Machine-learning estimates, not calculations

At the ML-r²SCAN+rVV10 level, an orthorhombic ScGe(001)/tetragonal YB4(110) stack shows an interfacial work of separation of 3.1 J/m2.

According to ML-r²SCAN+rVV10, Pt-terminated PtCoO2(0001) covered by Be(0001) (remark: this method has passed no lab check, and failed one on pairs that react) has an interfacial work of separation of 6.2 J/m2.

According to ML-r²SCAN+rVV10, a cubic RbCl(100)/TiO2(100) [P4_2/mnm] stack has an interfacial work of separation of 0.3 J/m2.

According to ML-r²SCAN+rVV10, Pm-3m MgAu(100) on F-43m SiGe(110) (remark: this method failed a lab check: work of separation) has an interfacial work of separation of 2 J/m2.